Surrogate-model predictions

{"compound": "4H-SiC", "system": "Ga_C–Oᵢ center", "method": "ML-estimated HSE06", "remark": "shallow levels aren't counted", "transition level above valence band (0/-1) [eV]": 1.84}
{"compound": "baddeleyite-type HfO₂", "system": "Hᵢ–Kᵢ center", "method": "ML-predicted HSE06", "remark": "shallow levels aren't counted", "transition level below conduction band (+2/0) [eV]": 1.95}